Machine-learning estimates, not calculations

monoclinic HfO2 (P2_1/c), pair made of nitrogen incorporated on the oxygen sublattice and lutetium incorporated on the hafnium sublattice
functional: ML-predicted HSE06 hybrid DFT
remark: shallow levels aren't counted
(1+/2-) CTL above the VBM: 2.08 eV